Approximate values from a learned model for materials that may not exist

## rhombohedral CsTmS₂ (space group R3̄m)
ML-HSE06 results
remark: 4f levels left out
predicted band gap: 3.01 eV

## a-(Ta₂O₅)₀.₂₄₂(HfO₂)₀.₃₂₃(ZrO₂)₀.₂₂₄(SrO)₀.₂₁₁
ML-r2SCAN with HSE06's shift results
remark: a learned potential made the glass; this method failed a lab check
predicted optical band gap Eg from the Tauc plot: 4.98 eV

## orthorhombic NbAuZnHf (space group Pmmm)
ML-r2SCAN results
shear modulus: 55 GPa

## orthorhombic LiGa₂NbN₄ (space group Pmn2₁)
ML-r2SCAN results
predicted band gap: 3.16 eV

## rhombohedral BaSnF₆(112̄0) on tetragonal CuInSe₂(110), fit 2
ML-r2SCAN+rVV10 with HSE06 band edges results
valence band step from CuInSe₂ to BaSnF₆: -5.90 eV

## Immm LiC(011) on Fd-3m Si(110), fit 4
ML-r2SCAN+rVV10 with HSE06 band edges results
valence band step from Si to LiC: -2.94 eV

## amorphous Si54Mg32Sc7Y7 oxynitride with 6% N
an ML model of a learned potential results
density: 2.87 g/cm³

## Sc5Hf3N8 (space group R-3m)
ML-r2SCAN results
average linear thermal expansion coefficient at 300 K: 6.7 ppm/K

## amorphous Ti0.9Si0.1O2 on GaN
ML-r2SCAN with hybrid band edges results
remark: a learned potential made the glass; this method failed a lab check
CBO (barrier for electrons): 0.78 eV

## Ga(010) on top of Y₂SiO₅(001) (X2 oxyorthosilicate type)
ML-r2SCAN+rVV10 with HSE06 band edges results
n-type Schottky barrier height: 3.02 eV

## cubic Cs₂NaScH₆ (space group Fm3̄m)
ML-r2SCAN results
E_f: -0.38 eV/atom

## tetragonal Ba₂CuWO₆ (space group I4/m)
ML-HSE06 results
clamped-ion dielectric permittivity ε(∞): 4.49